Machine-learning estimates (not first-principles results).

[ML-r2SCAN+rVV10] Zr2Se [Fmmm], (131) surface: electron work function = 3.66 eV
[ML-r2SCAN meta-GGA] Sc3Al [Pm-3m], (110) surface: electron work function = 3.17 eV
[ML-r2SCAN meta-GGA] Sr2Pd3CuGa4 [P-4m2], (112) surface: electron work function = 3.53 eV
[ML-r2SCAN meta-GGA] YIr5 [No. 191], (10-12)-oriented surface: electron work function = 4.65 eV
[ML-r2SCAN meta-GGA] Nd3Pt8Fe3 [C2/m], (100) surface: electron work function = 3.43 eV
[ML-r2SCAN meta-GGA] U2Ni3Si3 [No. 47], (111)-oriented surface: electron work function = 3.62 eV
[ML-r2SCAN meta-GGA] NbFe [No. 10], (100)-oriented surface: electron work function = 3.93 eV
[ML-r2SCAN meta-GGA] TaNb4C4 [No. 87], (101)-oriented surface: electron work function = 3.33 eV
[ML-r2SCAN meta-GGA] HfZrP2 [No. 186], (11-21)-oriented surface: electron work function = 3.79 eV
[ML-GGA-PBEsol] Sc8AlZn5Ag9 [No. 147], (10-10)-oriented surface: electron work function = 3.79 eV
[ML-r2SCAN meta-GGA] WPd [No. 51], (021)-oriented surface: electron work function = 4.78 eV
[ML-r2SCAN meta-GGA] Sr4ScO5 [No. 87], (110)-oriented surface: electron work function = 2.87 eV
[ML-DFT-LDA] Ba4In3Sn [No. 25], (001)-oriented surface: electron work function = 2.19 eV
[ML-r2SCAN meta-GGA] MoCoP [No. 62], (100)-oriented surface: electron work function = 4.35 eV
[ML-r2SCAN+rVV10] Nb2InC [No. 194], (0001)-oriented surface: electron work function = 4.49 eV
[ML-r2SCAN meta-GGA] Sc3OsN3 [No. 63], (010)-oriented surface: electron work function = 2.58 eV